Approximate values: calculated results with some random noise added.

Note that the approximate hybrid DFT (HSE06) metastable transition level below conduction band (+2/+1) for a substitutional aluminum impurity at the magnesium site next to hydrogen in an interstitial position in MgO (magnesium oxide) is 1.99 eV.
The approximate hybrid DFT (HSE06) functional places the metastable transition level below conduction band (+2/+1) for a substitutional carbon impurity at the oxygen site in hexagonal La2O3 (remark: the host may rearrange around C_O(+2)) at about 2.48 eV.
The value we adopt for the approximate hybrid DFT (HSE06) metastable transition level below conduction band (-1/-2) of Sc on Zr's site next to Sc on Zr's site in monoclinic ZrO2 (P21/c) is about 4.0 eV.
Applied to a substitutional carbon impurity at the oxygen site next to a substitutional tungsten impurity at the hafnium site in ordered Hf0.5Zr0.5O2 (Pc, ordered alloy structure) (remark: some electrons of C_O–W_Hf(-4) may be the host's own), approximate hybrid DFT (HSE06) gives the metastable transition level below conduction band (-3/-4) as about 0.00 eV.
For a system consisting of hydrogen in an interstitial position next to hydrogen in an interstitial position in bixbyite Y2O3, the approximate hybrid DFT (HSE06) metastable transition level below conduction band (-1/-2) is about 3.58 eV.
The approximate hybrid DFT (HSE06) number for the metastable transition level below conduction band (-2/-3) of a substitutional sulfur impurity at the oxygen site next to nitrogen in an interstitial position in monoclinic HfO2 (P2_1/c) (remark: S_O–N_i(-3) may not be converged; S_O–N_i can rearrange into a lower defect; a level of S_O–N_i may be missing) is 2.0 eV.
For S on As's site next to a vacancy of As in zinc-blende GaAs (F-43m) (remark: S_As–v_As can rearrange into a lower defect), approximate hybrid DFT (HSE06) gives the metastable transition level below conduction band (+2/+1) as 1.3 eV.
If you need the metastable transition level below conduction band (+2/+1) for a substitutional carbon impurity at the nitrogen site next to a substitutional calcium impurity at the aluminum site in AlN (aluminum nitride), approximate hybrid DFT (HSE06) gives about 4.27 eV.
Checked the approximate hybrid DFT (HSE06) metastable transition level below conduction band (+1/0) for a substitutional arsenic impurity at the germanium site next to a substitutional arsenic impurity at the germanium site in rutile GeO2 (P4_2/mnm) and got about 1.0 eV.
With exchange and correlation described by approximate hybrid DFT (HSE06), the metastable transition level below conduction band (-2/-3) for La on Hf's site next to Sr on Hf's site in HfO2 (Pca21) is 4.96 eV.
With approximate hybrid DFT (HSE06), the metastable transition level below conduction band (+2/+1) for an arsenic vacancy in AlAs (aluminum arsenide) is about 2.1 eV.
We consider Hf on Al's site next to a vacancy of Al in rhombohedral LaAlO3 (R-3c), for which the approximate hybrid DFT (HSE06) metastable transition level below conduction band (-1/-2) is about 4.59 eV.
Within the approximate hybrid DFT (HSE06) approximation, the metastable transition level below conduction band (-1/-2) for a substitutional calcium impurity at the aluminum site next to a substitutional germanium impurity at the aluminum site in sapphire (Al2O3) takes the value 2.07 eV.
Estimated metastable transition level below conduction band (+1/0) for a substitutional oxygen impurity at the nitrogen site in c-BN (approximate hybrid DFT (HSE06)): about 0.48 eV.
